Estimates, from a fitted model

For each compound: ML-estimated Debye temperature Θ_D [K]; ML-estimated bulk modulus [GPa]; ML-estimated highest zone-centre phonon frequency [wavenumbers]; ML-estimated volume per atom [Å³]; ML-estimated Vickers hardness [GPa]
Ni₂.₅₅Se₀.₄₅P: 377 160 400 12.3 4.81
YbMg1.6Hg0.4Bi2: 170 40 220 29 1.85
GeNb₂: 424 180 300 16.8 9.9
In₃OsO₇ (indium osmium oxide) [Pna2₁]: 429 180 780 12.0 9.6
LaAlGe₀.₁₅Sn₀.₈₅: 344 69 320 26 3.39
Si₂NiO₃: 554 90 930 12.5 11.7
Cs₃Na₆MnCl₁₁ (cesium sodium manganese chloride): 208 20 240 28 0.54
GeLaSn: 247 63 200 26 2.60
RbIr₂Se₆ (rubidium iridium selenide): 185 44 260 24 2.69
RbCu4Ti3F21: 324 27 720 13.3 3.33
SmRuPt: 248 160 230 18.4 6.0
Ca₂CdCo₂ intermetallic [Immm]: 256 51 260 22 2.76
LaInCo intermetallic: 229 60 210 23 4.56
Fe₀.₁₅₆Cu₀.₉₁Ga₀.₀₉₃₄Al₀.₈₄₀₆ intermetallic: 408 130 380 13.5 6.8
Mo₀.₈₂Re₀.₁₈ intermetallic: 422 280 250 15.4 4.44
NdAl₂Si₂ (neodymium aluminum silicide): 379 80 400 21 4.82
LaGePd [P-62m]: 241 100 200 22 4.42
Sr₂CuTe₀.₅₄W₀.₄₆O₆: 396 130 820 12.5 7.5
Ba2Cu2Co(SeO)2: 225 66 440 18.4 3.33
Ni₄Sb₇.₈₂Sn₄.₁₈: 241 75 210 23 3.73
Li₂Ni₂₁B₆ (lithium nickel boride): 447 200 650 9.9 9.3
RhCoDy₂O₆ (rhodium cobalt dysprosium oxide): 371 180 630 11.3 10.5
Si₀.₈₅B₀.₁₅O₂: 639 72 1300 12.4 11.6
WIr₂C₂ (tungsten iridium carbide) [Cc]: 333 340 770 11.3 14.5